Neither calculated nor measured, every value below is a machine-learned model's estimate of what the named method would find. Some random noise has been added.

The ML-estimated HSE06 result for the binding energy (neutral defects, positive means attraction) of the Li_Ge–Au_i pair in quartz-type germania is 4.3 eV.
With ML-estimated HSE06, the binding energy E_b for neutral pair from neutral constituents (positive = bound) for a nearest-neighbor Oᵢ–Wᵢ pair in zinc-blende aluminum arsenide is about 0.5 eV.
In the ML-estimated HSE06 description of the Se–Nb complex (Se_N–Nb_i) in hexagonal boron nitride, the Eb (positive if bound) for neutral defects is 1.0 eV.
In this work, the pairing energy (positive = bound) for neutral defects for the complex formed by N on the Se site and C on the Se site in 2H-WSe2 at the ML-estimated HSE06 level is 0.1 eV.
As for the Mg(Ti)–Nb(Ti) pair in antiferrodistortive strontium titanate, the complex binding energy (energy cost of separating the pair) for neutral defects with ML-estimated HSE06 comes out at 3.3 eV.
ML-estimated HSE06 predicts the binding energy of the complex for neutral defects (positive = bound) for the Zn interstitial next to the N interstitial (Zn_i–N_i) in HZO (HfZrO4) (Pc, #7, chemically ordered alloy) to be 4.45 eV.
According to ML-estimated HSE06, the binding energy (neutral defects, positive means attraction) for the Ga_Hf-Te_O associate in hafnium orthosilicate (I4₁/amd) equals 3.32 eV.
We report the ML-estimated HSE06 pair binding strength (energy by which the neutral pair lies below its separate neutral constituents) for a complex of one sulfur atom adsorbed on the sheet and an adsorbed nickel atom at nearest-neighbour separation in 1L MoS₂ as about 1.91 eV.
ML-estimated HSE06 predicts the E_bind for neutral defects (energy cost of separating the pair) for Ta on Zr's site next to interstitial Co in ZrSiO4 (I41/amd) to be 0.7 eV.
We report the ML-estimated HSE06 complex binding energy for neutral defects (positive = bound) for the C-Co pair (C_i–Co_i) in 2H-WS2 as 0.41 eV.
Method: ML-estimated HSE06; property: neutral binding energy (referenced to the two isolated neutral defects, positive if pairing is favoured); structure: substitutional silicon on the Mo site immediately neighbouring an adsorbed zinc atom in 1L MoSe₂; value: 2.2 eV.
When Cr on In's site next to interstitial vanadium in InGaZnO4 (P2/m, an ordered alloy) is treated with ML-estimated HSE06, the E$_{b}$ for neutral defects (isolated defects minus complex) is 2.8 eV.
In this work, the Eb for neutral defects (positive if bound) for a complex of a substitutional bromine impurity and a substitutional fluorine impurity in cubic diamond (C) at the ML-estimated HSE06 level is 6.52 eV.
If ML-estimated HSE06 is used for a complex of interstitial Mn and interstitial Mn in α-quartz germania (P3_121), the resulting E_bind (isolated defects minus complex) for neutral defects is about 1.5 eV.
The ML-estimated HSE06 value of the E_b for neutral pair from neutral constituents (positive if bound) for a pair made of the Pt interstitial and a substitutional Ni impurity at the W site in 2H-WSe2 is 2.1 eV.
With ML-estimated HSE06, the binding energy (positive if bound) for neutral defects for a Mg-on-B substitution neighboring a Sn-on-B substitution in cubic AsB (F-43m, no. 216) is 1.97 eV.
In the ML-estimated HSE06 description of the arsenic-tungsten pair (As_{Se}–W_{i}) in zinc-blende ZnSe (F-43m, no. 216), the binding energy (positive if they attract) (between neutral defects) is 2.6 eV.
